ML-HSE06 with spin–orbit coupling gives In0.875Al0.125As/In0.375Al0.625As0.25Sb0.75 on In0.375Ga0.625Sb(001) (remark: this method failed a lab check) a band offset VBM(In0.875Al0.125As) − VBM(In0.375Al0.625As0.25Sb0.75) of -0.15 eV.

ML-HSE06 with spin–orbit coupling predicts that the InAs/HgCdSe (37.5% Hg) heterojunction (substrate: AlP(001)) (remark: this method failed a lab check) has a band offset VBM(InAs) − VBM(Hg0.375Cd0.625Se) of 0.60 eV.

ML-HSE06 with spin–orbit coupling gives the In0.0625Al0.4375Ga0.5As/Zn0.75Mg0.25S0.25Se0.75 heterojunction (substrate: GaAs(001)) (remark: this method failed a lab check) a band offset VBM(In0.0625Al0.4375Ga0.5As) − VBM(Zn0.75Mg0.25S0.25Se0.75) of 1.08 eV.

ML-HSE06 with spin–orbit coupling predicts that the GaAsP (31.25% P)/In0.125Ga0.875As0.5P0.5 heterojunction (substrate: GaAs(001)) (remark: this method failed a lab check) has a band offset VBM(GaAs0.6875P0.3125) − VBM(In0.125Ga0.875As0.5P0.5) of 0.09 eV.

ML-HSE06 with spin–orbit coupling gives the In0.1875Ga0.8125As0.5625P0.4375/InGaAs (43.75% In) heterojunction (substrate: AlP(110)) (remark: this method failed a lab check) a band offset VBM(In0.1875Ga0.8125As0.5625P0.4375) − VBM(In0.4375Ga0.5625As) of -0.38 eV.

ML-HSE06 with spin–orbit coupling predicts that the InGaAs (93.75% In)/Al0.4375Ga0.5625As0.0625Sb0.9375 heterojunction (substrate: InAs(110)) (remark: this method failed a lab check) has a band offset VBM(In0.9375Ga0.0625As) − VBM(Al0.4375Ga0.5625As0.0625Sb0.9375) of -0.42 eV.

ML-HSE06 with spin–orbit coupling predicts that the AlAsP (50% P)/ZnSSe (81.25% Se) heterojunction (substrate: InP(110)) (remark: this method failed a lab check) has a band offset VBM(AlAs0.5P0.5) − VBM(ZnS0.1875Se0.8125) of 0.40 eV.

ML-HSE06 with spin–orbit coupling gives ZnS0.5Te0.5/ZnSe0.8125Te0.1875 on In0.3125Ga0.6875As(110) (remark: this method failed a lab check) a band offset VBM(ZnS0.5Te0.5) − VBM(ZnSe0.8125Te0.1875) of 0.14 eV.

ML-HSE06 with spin–orbit coupling gives the Ge/In0.25Al0.75As0.375P0.625 heterojunction (substrate: Si0.375Ge0.625(001)) (remark: this method failed a lab check) a band offset VBM(Ge) − VBM(In0.25Al0.75As0.375P0.625) of 1.29 eV.

ML-HSE06 with spin–orbit coupling gives the InGaAs (43.75% In)/GaAsP (43.75% P) heterojunction (substrate: GaAs(110)) (remark: this method failed a lab check) a band offset VBM(In0.4375Ga0.5625As) − VBM(GaAs0.5625P0.4375) of 0.36 eV.

ML-HSE06 with spin–orbit coupling gives In0.8125Al0.1875As0.5P0.5/In0.1875Al0.8125As0.625Sb0.375 on InP(110) (remark: this method failed a lab check) a band offset VBM(In0.8125Al0.1875As0.5P0.5) − VBM(In0.1875Al0.8125As0.625Sb0.375) of -0.32 eV.

ML-HSE06 with spin–orbit coupling gives the InAlAs (75% In)/HgZnSe (62.5% Hg) heterojunction (substrate: InP(001)) (remark: this method failed a lab check) a band offset VBM(In0.75Al0.25As) − VBM(Hg0.625Zn0.375Se) of 0.26 eV.

ML-HSE06 with spin–orbit coupling predicts that the InAlAs (6.25% In)/In0.625Al0.375As0.625P0.375 heterojunction (substrate: In0.0625Al0.9375As(001)) (remark: this method failed a lab check) has a band offset VBM(In0.0625Al0.9375As) − VBM(In0.625Al0.375As0.625P0.375) of -0.28 eV.

ML-HSE06 with spin–orbit coupling predicts that the ZnCdSe (50% Zn)/In0.6875Al0.3125As0.75Sb0.25 heterojunction (substrate: InP(001)) (remark: this method failed a lab check) has a band offset VBM(Zn0.5Cd0.5Se) − VBM(In0.6875Al0.3125As0.75Sb0.25) of -1.13 eV.

ML-HSE06 with spin–orbit coupling gives the GaAsSb (87.5% Sb)/Al0.625Ga0.375As0.6875P0.3125 heterojunction (substrate: GaAs(001)) (remark: this method failed a lab check) a band offset VBM(GaAs0.125Sb0.875) − VBM(Al0.625Ga0.375As0.6875P0.3125) of 1.51 eV.

ML-HSE06 with spin–orbit coupling predicts that the AlPSb (43.75% Sb)/Al0.5625Ga0.4375As0.25Sb0.75 heterojunction (substrate: In0.25Ga0.75As(001)) (remark: this method failed a lab check) has a band offset VBM(AlP0.5625Sb0.4375) − VBM(Al0.5625Ga0.4375As0.25Sb0.75) of -0.72 eV.

ML-HSE06 with spin–orbit coupling predicts that In0.375Ga0.625P/In0.6875Al0.3125As on InP(001) (remark: this method failed a lab check) has a band offset VBM(In0.375Ga0.625P) − VBM(In0.6875Al0.3125As) of -0.09 eV.

ML-HSE06 with spin–orbit coupling predicts that the In0.125Al0.875As0.6875Sb0.3125/In0.75Al0.25As0.9375P0.0625 heterojunction (substrate: InP(001)) (remark: this method failed a lab check) has a band offset VBM(In0.125Al0.875As0.6875Sb0.3125) − VBM(In0.75Al0.25As0.9375P0.0625) of 0.03 eV.

ML-HSE06 with spin–orbit coupling gives the ZnCdSe (31.25% Zn)/Zn0.375Mg0.625Se0.875Te0.125 heterojunction (substrate: Ge(110)) (remark: this method failed a lab check) a band offset VBM(Zn0.3125Cd0.6875Se) − VBM(Zn0.375Mg0.625Se0.875Te0.125) of 0.27 eV.

ML-HSE06 with spin–orbit coupling predicts that the InGaAs (25% In)/InAlP (6.25% In) heterojunction (substrate: Si0.5Ge0.5(001)) (remark: this method failed a lab check) has a band offset VBM(In0.25Ga0.75As) − VBM(In0.0625Al0.9375P) of 1.11 eV.

ML-HSE06 with spin–orbit coupling predicts that the In0.4375Ga0.5625As0.5625P0.4375/AlAsP (12.5% P) heterojunction (substrate: InP(001)) (remark: this method failed a lab check) has a band offset VBM(In0.4375Ga0.5625As0.5625P0.4375) − VBM(AlAs0.875P0.125) of 0.33 eV.

ML-HSE06 with spin–orbit coupling gives Hg0.3125Cd0.6875S/In0.6875Ga0.3125As on In0.125Al0.875As(001) (remark: this method failed a lab check) a band offset VBM(Hg0.3125Cd0.6875S) − VBM(In0.6875Ga0.3125As) of -1.17 eV.

ML-HSE06 with spin–orbit coupling predicts that the InAs/In0.5625Al0.4375As0.4375Sb0.5625 heterojunction (substrate: GaSb(001)) (remark: this method failed a lab check) has a band offset VBM(InAs) − VBM(In0.5625Al0.4375As0.4375Sb0.5625) of -0.23 eV.

ML-HSE06 with spin–orbit coupling gives the MgZnO (31.25% Mg)/AlGaN (56.25% Al) heterojunction (substrate: AlPt(0001)) (remark: this method failed a lab check) a band offset VBM(Mg0.3125Zn0.6875O) − VBM(Al0.5625Ga0.4375N) of 0.08 eV.

ML-HSE06 with spin–orbit coupling predicts that the GaAsSb (68.75% Sb)/In0.8125Ga0.1875As0.0625P0.9375 heterojunction (substrate: InP(001)) (remark: this method failed a lab check) has a band offset VBM(GaAs0.3125Sb0.6875) − VBM(In0.8125Ga0.1875As0.0625P0.9375) of 0.92 eV.

ML-HSE06 with spin–orbit coupling predicts that the InAlAs (31.25% In)/CdTe heterojunction (substrate: InP(001)) (remark: this method failed a lab check) has a band offset VBM(In0.3125Al0.6875As) − VBM(CdTe) of -0.57 eV.

ML-HSE06 with spin–orbit coupling predicts that the In0.625Al0.375As0.625Sb0.375/AlGaSb (68.75% Al) heterojunction (substrate: Al0.125Ga0.875As(110)) (remark: this method failed a lab check) has a band offset VBM(In0.625Al0.375As0.625Sb0.375) − VBM(Al0.6875Ga0.3125Sb) of -0.23 eV.

ML-HSE06 with spin–orbit coupling gives the In0.625Ga0.375As0.6875P0.3125/In0.25Al0.5625Ga0.1875As0.625Sb0.375 heterojunction (substrate: InP(001)) (remark: this method failed a lab check) a band offset VBM(In0.625Ga0.375As0.6875P0.3125) − VBM(In0.25Al0.5625Ga0.1875As0.625Sb0.375) of -0.24 eV.

ML-HSE06 with spin–orbit coupling gives GaAs0.5Sb0.5/In0.4375Al0.5625As on Si0.5Ge0.5(001) (remark: this method failed a lab check) a band offset VBM(GaAs0.5Sb0.5) − VBM(In0.4375Al0.5625As) of 0.81 eV.

ML-HSE06 with spin–orbit coupling gives Al0.1875Ga0.8125N/In0.1875Ga0.8125N on GaN(0001) (remark: this method failed a lab check) a band offset VBM(Al0.1875Ga0.8125N) − VBM(In0.1875Ga0.8125N) of -0.37 eV.

ML-HSE06 with spin–orbit coupling predicts that In0.75Ga0.25P/GaAs0.875Sb0.125 on AlAs0.5625Sb0.4375(001) (remark: this method failed a lab check) has a band offset VBM(In0.75Ga0.25P) − VBM(GaAs0.875Sb0.125) of -0.59 eV.

ML-HSE06 with spin–orbit coupling predicts that Ge0.875Sn0.125/GaAs0.375P0.625 on GaP(001) (remark: this method failed a lab check) has a band offset VBM(Ge0.875Sn0.125) − VBM(GaAs0.375P0.625) of 1.25 eV.